These notes report only estimates from a machine-learned model of what the named methods would give, not calculations or measurements. Some random noise has been added.

Question: For the Co$_\text{i}$-Al$_\text{i}$ complex in disilicon dinitride oxide (Si$_{2}$N$_{2}$O) (Cmc2$_{1}$, No. 36), what is the binding energy E$_{b}$ (neutral pair from neutral constituents, isolated defects minus complex) in ML-HSE06? Answer: about 2.56 eV.
The ML-HSE06 value of the neutral-pair binding energy (positive when the pair is more stable than its separate neutral parts) for P on the S sublattice and an added Nb atom on top of the layer side by side in ML MoS<sub>2</sub> is 1.20 eV.
The predicted interstitial-to-cluster binding energy for diamond cubic Si (Fd-3m) containing the O_i defect attached to a vacancy with four S on neighbouring lattice sites (remark: all defects neutral), using ML-HSE06, is 1.5 eV.
The pair binding energy (energy released on pairing) for neutral defects for a vacancy of Zn next to Mo on Zn's site in ZnTe (F-43m), according to ML-HSE06, is 2.1 eV.
Entry for the Rh(001)/tetragonal zirconia-type HfO<sub>2</sub>(001) junction incorporating F at 9.4 atoms per nm² (remark: this method failed a lab check: a work of adhesion's change between two substrates): ML-r2SCAN+rVV10 relaxed work of separation (impurity left on the energetically preferred surface) = 1.82 J m-2.
Within ML-r2SCAN, the best-site segregation energy (interface minus semiconductor interior) for an interstitial Ti atom at the interface of Si(100) with an overlayer of Zr<sub>5</sub>Ge<sub>3</sub> (remark: an idealized interface) comes to -2.9 eV.
When a Mo–vacancy defect pair (Mo$_{\mathrm{i}}$–V$_{\mathrm{Se}}$) in 2H-tungsten diselenide (P6$_{3}$/mmc) is treated with ML-HSE06, the pairing energy (neutral defects, energy cost of separating the pair) is about 3.0 eV.
For Au(111) bonded to B-terminated ReB<sub>2</sub>(0001) with 3.9e14 atoms/cm² of Cl in between (remark: not checked against measurements), ML-r2SCAN gives the relaxed adhesion energy (work per area to split the interface, minimized over which surface keeps the impurity) as 0.0 J m-2.
The interstitial-to-cluster binding energy for the complex formed when the Ni interstitial joins a complex of one vacancy and two P on adjoining lattice sites in diamond-cubic germanium (remark: all defects neutral), according to ML-HSE06, is 3.7 eV.
When the titanium–tungsten complex (Ti_Sc–W_i) in cubic Sc2O3 (No. 206) is treated with ML-HSE06, the pairing energy for neutral pair from neutral constituents (> 0 is attractive) is 0.5 eV.
Result for the complex formed by a substitutional Zr dopant and a substitutional P dopant (Zr(Si)–P(Si)) in diamond cubic Si, ML-HSE06 level, association energy (neutral defects, energy cost of separating the pair): 1.1 eV.
In this work, the binding energy Eb for neutral defects (> 0 is attractive) for a cadmium-on-tungsten substitution complexed with a sodium-on-tungsten substitution (Cd_W–Na_W) in tungstenite (tungsten(IV) sulfide) (P6_3/mmc) at the ML-HSE06 level is 0.6 eV.
Going by ML-HSE06, the pair binding energy (neutral defects, energy cost of separating the pair) for a defect pair of hafnium in an interstitial position and nickel incorporated on the germanium sublattice in zinc-blende Si0.5Ge0.5 (ordered alloy phase) should be about 2.4 eV.
